These calculated values have been blurred a little, so none is exact

α-quartz SiO2 in P3221, Zr on Si's site next to interstitial Na by approximate HSE06 hybrid DFT (remark: the host may rearrange around Zr_Si–Na_i(-1)) → transition level below conduction band (+1/-1) 1.23 eV
β-Si3N4, carbon incorporated on the nitrogen sublattice paired with silicon on the nitrogen site by approximate HSE06 hybrid DFT (remark: the host may rearrange around C_N–Si_N(+2)) → transition level below conduction band (+2/0) 4.33 eV